Crystal & Symmetry & Method & Remark & Highest phonon wavenumber at q = 0 (without LO–TO splitting) [cm^-1] \\
\hline
Rb3KTh2Se6 & C2/m, No. 12 & ML-r2SCAN+rVV10 & without LO-TO splitting & 182 \\